Surrogate-model predictions

diamond (carbon), complex formed by a substitutional Ge atom and a N interstitial defect
functional: estimated hybrid DFT (HSE06)
remark: shallow levels aren't counted
transition level above valence band (+1/0): 1.75 eV

tantalum nitride (P-6m2), vacancy-assisted diffusion of substitutional Ag on N sites, WC-type
functional: estimated DFT (r2SCAN)
migration barrier: 4.76 eV

alpha-quartz silica (P3221), complex formed by a P dopant on a Si site and a Cu interstitial defect
functional: ML-estimated hybrid DFT (HSE06)
binding energy (positive if they attract) (P_Si(+1) + Cu_i(-1) → P_Si–Cu_i(0)): 2.72 eV

monoclinic hafnium oxide, complex formed by a N dopant on an O site and a Te dopant on an O site
functional: surrogate hybrid DFT (HSE06)
remark: shallow levels aren't counted
transition level above valence band (+5/+3): 1.17 eV

gallium nitride (P63mc), interstitial Cd diffusion, wurtzite, net charge 0
functional: estimated hybrid DFT (HSE06)
migration barrier: 0.77 eV

wurtzite aluminum nitride (P63mc), complex formed by a Fe interstitial defect and a Mn interstitial defect
functional: surrogate hybrid DFT (HSE06)
binding energy (positive if they attract) (Fe_i(+1) + Mn_i(+1) → Fe_i–Mn_i(+2)): 0.06 eV

2H-tungsten disulfide, complex formed by an Al dopant on a W site and a Sc dopant on a W site
functional: estimated hybrid DFT (HSE06)
remark: shallow levels aren't counted
transition level above valence band (-1/-2): 0.34 eV

c-indium oxide, complex formed by a Ba dopant on an In site and a Co interstitial defect
functional: ML-estimated hybrid DFT (HSE06)
binding energy (positive if they attract) (Ba_In(-1) + Co_i(+2) → Ba_In–Co_i(+1)): 0.98 eV

diamond cubic silicon (Fd-3m), complex formed by a substitutional Te atom and a Mn interstitial defect
functional: ML-hybrid DFT (HSE06)
binding energy (positive if they attract) (Fermi level at the valence band's top): -0.88 eV

4H-silicon carbide, complex formed by a Sb dopant on a C site and a N interstitial defect
functional: estimated hybrid DFT (HSE06)
binding energy (positive if they attract) (Sb_C(+1) + N_i(0) → Sb_C–N_i(+1)): -0.25 eV

zinc-blende gallium arsenide, complex formed by a La dopant on a Ga site and a Ta dopant on a Ga site
functional: surrogate hybrid DFT (HSE06)
binding energy (positive if they attract) (between neutral defects): 0.14 eV

sapphire (alumina), complex formed by an I dopant on an O site and a Zr dopant on an Al site
functional: ML-estimated hybrid DFT (HSE06)
remark: shallow levels aren't counted
transition level above valence band (+4/+3): 0.17 eV